README: all listed values are machine-learned estimates of what the stated method would give and should not be cited as calculations or measurements. Some random noise has been added.

The ML-predicted HSE06 binding energy (positive if they attract) (between neutral defects) for the Br-P pair (BrN–PN) in β-silicon nitride is about 1.5 eV.
The ML-predicted HSE06 result for the binding energy (> 0 is attractive) for neutral defects of a Co–Co defect pair (Co_i–Co_Si) in zinc-blende Si0.5Ge0.5 (alloy in an ordered configuration) is 1.89 eV.
Using ML-predicted r2SCAN, we find that the interfacial work of separation for Co (0001) on WO3 (001) with 1/4 ML of O trapped beneath the film (remark: not checked against measurements) is 0.6 J m⁻².
Question: For the Al_i–O_i center in germanium, what is the binding energy Eb for neutral defects (energy released on pairing) in ML-predicted HSE06? Answer: 1.5 eV.
ML-predicted HSE06 predicts the total binding energy (energy released on assembling the neutral cluster from isolated neutral defects) for the dopant-decorated vacancy In2N2V in diamond cubic Si (Fd-3m) to be 7.26 eV.
ML-predicted HSE06 stepwise interstitial binding energy for the vacancy-dopant cluster As4V in diamond cubic silicon (Fd-3m) after capturing interstitial Ag (remark: all defects neutral): 3.0 eV.
Based on ML-predicted HSE06, the binding energy (positive if they attract) (between neutral defects) for a nearest-neighbor Sr_Si–Ru_i pair in zinc-blende SiGe (atomically ordered alloy) is estimated at 2.12 eV.
The ML-predicted HSE06 data give the binding energy (positive if they attract) (between neutral defects) for the oxygen–sulfur complex (OSi–SSi) in silicon as 2.2 eV.
Density functional theory with ML-predicted HSE06 puts the capture energy (drop in energy on adding one neutral interstitial to the neutral cluster) for the vacancy-dopant cluster Ge3V in Si after capturing a single C interstitial at about 5.5 eV.
Estimated relaxed work of separation for the Au (111)/SrO (001) interface after the addition of H at a coverage of 0.67 ML (remark: not checked against measurements) (ML-predicted r2SCAN): about 1.1 J m⁻².
Entry for V_O–Na_i in o-hafnium oxide (Pca2_1): ML-predicted HSE06 complex binding energy (energy released on pairing) for neutral pair from neutral constituents = 1.8 eV.
Question: For a layer of Au (001) on a substrate of Sc2O3 (110) with 6.6e14 P atoms per square centimetre sandwiched between them (remark: not checked against measurements), what is the interfacial work of separation in ML-predicted r2SCAN? Answer: 0.6 J m⁻².
